About these data: all values are estimated by a machine-learned model of the named method and are neither calculated nor measured. Some random noise has been added.

What does surrogate HSE06 hybrid DFT give for the pairing energy (neutral defects, > 0 is attractive) of the O_As–Va_In complex in CuAu-I ordered In0.5Ga0.5As (ordered alloy phase)? 1.3 eV.
When a native Hf interstitial complexed with Hf-site Re in monoclinic hafnia is treated with surrogate HSE06 hybrid DFT, the binding energy of the complex for neutral defects (energy cost of separating the pair) is about 5.98 eV.
For O on S's site next to interstitial Mn in 2H-MoS2 (P63/mmc), surrogate HSE06 hybrid DFT gives the complex binding energy for neutral defects (positive means attraction) as about 0.3 eV.
As for Mo on La's site next to interstitial W in hexagonal La2O3 (P-3m1), the complex binding energy (positive means attraction) for neutral defects with surrogate HSE06 hybrid DFT comes out at about 3.7 eV.
In the surrogate HSE06 hybrid DFT description of Ag_i–Ag_Si in hafnium silicate (I41/amd), the binding energy (positive if they attract) (between neutral defects) is 6.2 eV.
At the surrogate HSE06 hybrid DFT level, the E_b (positive means attraction) for neutral pair from neutral constituents for the (Hᵢ + Ti_Ga) complex in gallium(III) antimonide is 1.38 eV.
Result for a complex of a Hf interstitial and a N-on-O substitution in ceria (CeO2) (Fm-3m, no. 225), surrogate HSE06 hybrid DFT level, binding energy (positive if they attract) (between neutral defects): about 2.1 eV.
Surrogate HSE06 hybrid DFT puts the pair binding energy for neutral defects (energy released on pairing) for F on N's site next to Ni on Ga's site in wurtzite GaN (P63mc) at 2.3 eV.
Result for a gold interstitial defect paired with a titanium interstitial defect ($\mathrm{Au_{i}}$–$\mathrm{Ti_{i}}$) in α-tin monoxide (P4/nmm), surrogate HSE06 hybrid DFT level, binding energy E$_b$ (> 0 is attractive) for neutral defects: about 0.79 eV.
Question: For the vacancy-Na pair (V_{Hf}–Na_{Hf}) in o-hafnium oxide (Pca21, orthorhombic), what is the binding energy (positive if they attract) (between neutral defects) in surrogate HSE06 hybrid DFT? Answer: 0.2 eV.
The surrogate HSE06 hybrid DFT data give the binding energy (positive = bound) for neutral pair from neutral constituents for Li on Zn's site next to O on Se's site in zinc-blende ZnSe (F-43m) as about 0.69 eV.
Note that the surrogate HSE06 hybrid DFT binding energy Eb (isolated defects minus complex) for neutral pair from neutral constituents for Ni(Al)-Ag(i) in rhombohedral perovskite LaAlO3 is about 1.2 eV.
Property: pairing energy (isolated defects minus complex) for neutral pair from neutral constituents; system: the vacancy–silver complex (Vac_Si–Ag_Hf) in zircon-type hafnium(IV) silicate; surrogate HSE06 hybrid DFT value: about 0.08 eV.
